tellurium(VI) oxide (#167) / ML-r2SCAN+rVV10 / hole mass 4 m_e
β-Ga2O3/β-Al1.5Ga0.5O3 heterojunction, strained to β-Ga2O3 (001) / an ML model of a dielectric-dependent hybrid + SOC (remark: this method failed a lab check) / hole barrier from the first layer into the second 0.3 eV
stack of two Sr(OH)2 monolayers / ML-r2SCAN+rVV10 (remark: this method failed a lab check) / work of separation 0.48 J/m²
Ba8PdPt2In (P2/m) / ML-DFT (r2SCAN) / formation energy -0.5 eV per atom
ordered Zr0.5Ti0.5Cl (#166) / ML-DFT (r2SCAN) (remark: without LO-TO splitting) / highest zone-center phonon 324 cm⁻¹
Br2 Cl1 I1 Ta1 (#71) / ML-TASK / predicted band gap 1.7 eV
amorphous SiO2/HfO2 stack with an oxide layer whose cations are 75% germanium and 25% gallium / ML-DFT (r2SCAN) (remark: a learned potential made the glass; this method failed a lab check; the HfO2 is largely crystalline) / threshold shift -0.01 V
ordered CdTe0.5S2.5 (#15) / ML-PBE0 (remark: without LO-TO splitting) / highest zone-center phonon 402 cm⁻¹